Calculated results with some random noise added

Compound & Space group & System & Method & Remark & Result \\
\hline
α-quartz silicon dioxide & - & phosphorus–zirconium complex (P_Si–Zr_Si) & approximate DFT-HSE06 & the host may rearrange around P_Si–Zr_Si(-1) & ε(+1/-1) − E_v 5.63 eV \\
HfZrO4 & Pc & F on O's site next to a vacancy of O, an ordered alloy & approximate DFT-HSE06 & - & pair binding energy (E_F at the CBM, positive means attraction) 1.19 eV \\
monoclinic hafnium dioxide & P2₁/c, monoclinic & titanium–fluorine complex (Ti_Hf–Fᵢ) & approximate DFT-HSE06 & Ti_Hf–F_i can rearrange into a lower defect; F_i can rearrange into a lower defect & pair binding energy ((Ti_Hf-Fᵢ)′′ from Ti_Hf′ + Fᵢ′, positive means attraction) -0.28 eV \\
4H-carborundum & P6₃mc, hexagonal & oxygen–titanium complex (O_C–Ti_Si) & approximate DFT-HSE06 & - & pair binding energy ((O_C-Ti_Si)•• from O_C•• + Ti_Si×, positive means attraction) 0.47 eV \\
β-Si3N4 & P63/m & C on N's site next to Ti on Si's site & approximate DFT-HSE06 & - & ε(+1/0) − E_v 1.52 eV \\
theta-aluminium oxide & C2/m, monoclinic & magnesium–nitrogen complex (Mg_Al–N_O) & approximate DFT-HSE06 & - & ε(+2/+1) − E_v 0.59 eV \\